Properties predicted by machine learning for materials that may not exist (not calculations).

[ML-r2SCAN+rVV10] tungsten carbide (10-10) on sodium yttrium sulfide (10-14) (remark: this method failed a lab check): interface separation energy = 0.9 J/m^2